Surrogate-model predictions

When Ti2GaN(0001) (P63/mmc) deposited on Mg3Nb6O11(0001) (P-3m1) is calculated with ML-predicted r2SCAN+rVV10 (remark: this method failed a lab check: work of separation), the work of separation is 1.51 J/m².
When InP(110) (F-43m) deposited on CaSnO3(010) (Pnma) is calculated with ML-predicted r2SCAN+rVV10, the work of separation is 0.99 J/m².
When Ho2O2Se(01-11) (P-3m1) deposited on SrMg2N2(0001) (P-3m1) is calculated with ML-predicted r2SCAN+rVV10, the work of separation is 0.91 J/m².
We ran ML-predicted r2SCAN+rVV10 on R-3m CsICl2(12-32) on Pnma Ca2GeO4(100) and found that its work of separation is 0.48 J/m².